This document contains no calculations or measurements, only machine-learned estimates of what each named method would give. Some random noise has been added.

[ML-predicted r2SCAN] The separation energy per unit area (after relaxation, impurity kept on the side that minimizes the energy) for an overlayer of Ir (111) on delafossite-type PtCoO2 (01-12) with an amount of hydrogen equivalent to 3/4 ML at the buried interface (remark: not checked against measurements) is 0.9 J m⁻².
Question: For the silver interstitial located at the Si (100)/Er boundary (remark: an idealized interface), what is the segregation energy (best interface site versus semiconductor bulk, negative values favour pile-up) in ML-predicted r2SCAN? Answer: -2.6 eV.
Entry for Cr on Si's site next to In on Si's site in diamond cubic Si (Fd-3m): ML-predicted HSE06 binding energy (positive if they attract) (between neutral defects) = 0.7 eV.
For the E$_{bind}$ (neutral defects, positive if bound) for silver at an interstitial site neighboring a bromine substitutional on silicon ($\mathrm{Ag_{i}}$–$\mathrm{Br_{Si}}$) in zinc-blende SiGe (ordered alloy), the ML-predicted HSE06 value is 1.7 eV.
The entry for V-terminated 211 MAX-type V2AlC (0001) covered first with 13.1 atoms/nm² of nitrogen and then with Sn (100) (remark: not checked against measurements) records the ML-predicted r2SCAN relaxed separation work (lower of the values for leaving the impurity on the film or on the substrate) as 1.2 J m⁻².
With ML-predicted r2SCAN, the solute segregation energy (energy with the dopant at its preferred interface site less that with it in the semiconductor) for interstitial vanadium at the interface of Yb3Ge5 on SiGe (100) (remark: an idealized interface) is about -1.5 eV.
The table lists the ML-predicted r2SCAN+rVV10 relaxed work of separation (impurity left on the energetically preferred surface) for a layer of Pd (111) on a substrate of wolframite-type ZnWO4 (010) with a sheet density of 1.1e15 oxygen atoms per cm² sandwiched between them (remark: this method failed a lab check: a work of adhesion's change between two substrates) as about 0.4 J m⁻².
Going by ML-predicted HSE06, the binding energy (positive if they attract) (between neutral defects) for Ag on Si's site next to Al on Ge's site in zinc-blende SiGe (F-43m, an ordered alloy) should be 0.88 eV.
For the relaxed work of separation (impurity left on the energetically preferred surface) of the W (110)/Mo-terminated CuAl2-type Mo2B (001) boundary decorated with chromium at an areal density of 8.2 nm^-2 (remark: not checked against measurements), ML-predicted r2SCAN yields 4.67 J m⁻².
We report the ML-predicted r2SCAN+rVV10 work of separation (relaxed separated slabs minus the joined interface, per unit area, with the impurity on its preferred side) for Pd (001) bonded to tugarinovite-type MoO2 (100) with sulfur impurities at 9.1e14 cm⁻² in between (remark: this method has passed no lab check, and failed one on pairs that react) as 0.9 J m⁻².
The predicted relaxed work of separation (impurity left on the energetically preferred surface) for NiAl (110) on TiO2-terminated cubic perovskite-type SrTiO3 (001) with chlorine at a coverage of 0.38 ML between them (remark: this method failed a lab check: a work of adhesion's change between two substrates), using ML-predicted r2SCAN+rVV10, is 0.8 J m⁻².
Within the ML-predicted r2SCAN+rVV10 approximation, the interfacial work of separation for the Ru (0001)/SiO2 (101) (α-cristobalite type) interface after the addition of chlorine at an areal density of 12.2 nm^-2 (remark: this method failed a lab check: a work of adhesion's change between two substrates) takes the value about 0.3 J m⁻².
Note that the ML-predicted r2SCAN work of separation (relaxed separated slabs minus the joined interface, per unit area, with the impurity on its preferred side) for a film of CoAl (110) on TiO2 (101) (rutile type) with 10.0 atoms/nm² of nitrogen at the interface (remark: not checked against measurements) is 0.9 J m⁻².
[ML-predicted HSE06] The attachment energy (one extra neutral interstitial joining a neutral cluster, positive if bound) for an extra chlorine atom between lattice sites trapped by the Se3V cluster in α-Ge is 2.9 eV.
Next is a pair made of tantalum replacing germanium and arsenic replacing oxygen (Ta_Ge–As_O) in tetragonal germania, where ML-predicted HSE06 puts the binding energy (positive if they attract) (between neutral defects) at about 0.8 eV.
Question: For palladium at an interstitial site in the interfacial region of Mo2N/Ge (100) (remark: an idealized interface), what is the segregation energy (negative when the best interface site is more stable than a site inside the semiconductor) in ML-predicted r2SCAN? Answer: -1.0 eV.
The ML-predicted r2SCAN functional places the best-site segregation energy (interface minus semiconductor interior) for substitutional antimony on the Ge site at the junction of LaGe and Ge (100) (remark: an idealized interface) at -1.2 eV.
